Within ML-DFT-r2SCAN, the (100) surface of SrZnTe2 in Pnma is found to have a γ_surf of 0.33 J/m^2.

Within ML-DFT-r2SCAN, the (110) face of orthorhombic SnGeSi2 in Pna21 is found to have a γ_surf of 1.02 J/m^2.